ML-r2SCAN+rVV10 gives P21/c Pt5Se4(001) on Pnma SrZrO3(010) (remark: this method failed a lab check) a work per unit area to separate the interface into two free surfaces of 0.86 J m⁻².

ML-r2SCAN+rVV10 gives CrN(100)/ZnF2(101) (remark: this method failed a lab check) a work per unit area to separate the interface into two free surfaces of 1.56 J m⁻².

ML-r2SCAN+rVV10 gives Fm-3m YSe(100) on I-42d AgAlS2(110), fit 2 (remark: this method failed a lab check) a work per unit area to separate the interface into two free surfaces of 1.03 J m⁻².

ML-r2SCAN+rVV10 predicts that hexagonal La(0001)/tetragonal ZrO2(001) (remark: this method failed a lab check) has a work per unit area to separate the interface into two free surfaces of 1.95 J m⁻².